Estimated by a model fitted to DFT

With ML-estimated r²SCAN+rVV10, we obtain for monoclinic Ba2TiO4(001)/orthorhombic FeSi2(110) an ideal work of separation of 1.33 J m⁻².